Estimated by a model fitted to DFT

[ML-r2SCAN+rVV10] Im-3m Cr(110) on Fd-3m TiW(110) [bcc (110)]: work of separation W_sep = 4.28 J m⁻²
[ML-r2SCAN+rVV10] I4/mmm Ba4As2O(110) on P42/mnm GeO2(100): work of separation W_sep = 0.76 J m⁻²
[ML-r2SCAN+rVV10] InI(010) covered by W₂C(111) (remark: this method failed a lab check: work of separation): work of separation W_sep = 1.57 J m⁻²
[ML-r2SCAN+rVV10] LaNi₂(111) covered by PrHg(111): work of separation W_sep = 2.65 J m⁻²
[ML-r2SCAN+rVV10] Si₃Ge(210) [diamond structure (310)] covered by MoP(101̄1) (remark: this method failed a lab check: work of separation): work of separation W_sep = 2.64 J m⁻²
[ML-r2SCAN+rVV10] Ba₂ZnO₃(001) covered by Co₂MnSn(110) (remark: this method failed a lab check: work of separation): work of separation W_sep = 1.31 J m⁻²
[ML-r2SCAN+rVV10] P63/mmc Nd(0001) on P213 FeSi(100) (remark: this method failed a lab check: work of separation): work of separation W_sep = 3.41 J m⁻²
[ML-r2SCAN+rVV10] P63/mmc Ru(0001) on Fm-3m Ni(100): work of separation W_sep = 5.26 J m⁻²